Machine-learning estimates, not calculations

compound	method	work of separation [J/m²]
film of I4/mmm bismuth oxyselenide (112) on Pnma cesium sulfide (100)	ML-estimated r2SCAN+rVV10	0.55
film of Fm-3m thorium monoselenide (100) on I4$_{1}$/amd molybdenum monoboride (001)	ML-estimated r2SCAN+rVV10	2.56